Surrogate-model predictions

Task: estimate the ML-predicted r²SCAN+rVV10 result for a KN3(001)/PbS(100) junction.
Answer: work of separation W_sep 0.33 J m⁻²

Task: estimate the ML-predicted r²SCAN+rVV10 result for Pm-3m SmRh(100) on C2/m CoGe(110).
Answer: work of separation W_sep 3.82 J m⁻²

Q: What does ML-predicted r²SCAN+rVV10 give for a CoAl(100)/YAg(110) junction?
A: The work of separation W_sep is 3.9 J m⁻².

Task: estimate the ML-predicted r²SCAN+rVV10 result for P4/mmm MnAl(001) on Pnma Sb2S3(101) (remark: this method failed a lab check: work of separation).
Answer: work of separation W_sep 2.33 J m⁻²

Task: estimate the ML-predicted r²SCAN+rVV10 result for a VB2(10-11)/MgCl2(0001) junction (remark: this method failed a lab check: work of separation).
Answer: work of separation W_sep 0.26 J m⁻²

Q: What does ML-predicted r²SCAN+rVV10 give for a LaZn(110)/PrOCl(001) junction (remark: this method failed a lab check: work of separation)?
A: The work of separation W_sep is 0.53 J m⁻².

Q: What does ML-predicted r²SCAN+rVV10 give for a BeTe(110)/SrSnO3(001) junction?
A: The work of separation W_sep is 1.81 J m⁻².

Q: What does ML-predicted r²SCAN+rVV10 give for a NiSb(0001)/Zr(10-11) junction?
A: The work of separation W_sep is 4.1 J m⁻².

Q: What does ML-predicted r²SCAN+rVV10 give for a BAs(100)/NaBr(100) junction?
A: The work of separation W_sep is 0.2 J m⁻².

Q: What does ML-predicted r²SCAN+rVV10 give for a TiAl(001)/Ni2B(101) junction?
A: The work of separation W_sep is 4.97 J m⁻².

Q: What does ML-predicted r²SCAN+rVV10 give for Zn(0001) deposited on Mo2N(001) (remark: this method has passed no lab check, and failed one on pairs that react)?
A: The work of separation W_sep is 2.27 J m⁻².

Q: What does ML-predicted r²SCAN+rVV10 give for a K2HgO2(001)/BaAl2O4(0001) junction?
A: The work of separation W_sep is 0.9 J m⁻².